Output of a DFT surrogate for known or invented materials (not simulated directly).

ML-r2SCAN+U gives MgZnNiGeTi₄O₁₂ [P1] a bandwidth of the spin-wave dispersion of 4 meV.